Estimates only: a machine-learned model predicted what each named method would give, and no value below is a calculation or measurement. Some random noise has been added.

In this work, the segregation energy (dopant energy at the best interface site minus that inside the semiconductor) for an interface between amorphous Lu0.8Ti0.2O1.6 and Si(001) containing substitutional Se on the Si site (remark: an idealized interface; a learned potential made the glass) at the ML-estimated r2SCAN level is -1.1 eV.
At the ML-estimated r2SCAN level, the segregation energy per atom (most stable interface position minus a position inside the semiconductor) for In on the Si sublattice at the plane of contact between Pt2Sn3 and Si(110) (remark: an idealized interface) is -1.62 eV.
Question: For a single Cl interstitial at the interface of SiGe(110) with an overlayer of TiAl (L10) (remark: an idealized interface), what is the bulk-to-interface transfer energy (dopant energy at the best interface site minus that in the semiconductor) in ML-estimated r2SCAN? Answer: about -2.9 eV.
When an interface between Zr2Ag and Si(001) containing a single N atom replacing Si (remark: an idealized interface) is treated with ML-estimated r2SCAN, the segregation energy (best interface site versus semiconductor bulk, negative values favour pile-up) is -3.02 eV.
If ML-estimated r2SCAN is used for an interface between TiAl and SiGe(110) containing B substituting for Si (remark: an idealized interface), the resulting interfacial segregation energy is about -0.64 eV.
The ML-estimated r2SCAN functional places the segregation energy for an interface between PdSi and Si(110) containing the Nb interstitial (remark: an idealized interface) at -1.6 eV.
ML-estimated r2SCAN puts the segregation energy per atom (most stable interface position minus a position inside the semiconductor) for one S atom in place of a host Ge atom at the buried interface of Y-covered Ge(001) (remark: an idealized interface) at about -4.3 eV.
For Au at an interstitial site where amorphous TiO2 meets Si(001) (remark: an idealized interface; a learned potential made the glass), the interface segregation energy (lowest-energy interface site minus semiconductor bulk site) expected from ML-estimated r2SCAN is -1.5 eV.
The interface segregation energy (lowest-energy interface site minus semiconductor bulk site) obtained with ML-estimated r2SCAN for the Ru2Si/Ge(111) interface with the C interstitial (remark: an idealized interface) is about -1.62 eV.
ML-estimated r2SCAN | the GdSi/SiGe(110) interface with the Cr_i defect (remark: an idealized interface) | minimum segregation energy (interface minus semiconductor interior, at the most favourable site) | about -3.18 eV
In this work, the dopant segregation energy (positive if the dopant prefers the semiconductor interior to every interface site) for an extra Cu atom between lattice sites at the boundary between Si(001) and a film of ScRh (remark: an idealized interface) at the ML-estimated r2SCAN level is -1.6 eV.
According to ML-estimated r2SCAN, the segregation energy (best interface site versus semiconductor bulk, negative values favour pile-up) for Cu at an interstitial site where Ta3Sn meets Si(111) (remark: an idealized interface) equals -1.68 eV.
In the ML-estimated r2SCAN description of an extra Au atom between lattice sites at the junction of YH2 and Si(001) (remark: an idealized interface), the best-site segregation energy (interface minus semiconductor interior) is -1.39 eV.
For the dopant segregation energy of Na at an interstitial site at the interface of Si(001) with an overlayer of amorphous Sc0.6La0.4O1.5 (remark: an idealized interface; a learned potential made the glass), ML-estimated r2SCAN yields about -3.9 eV.
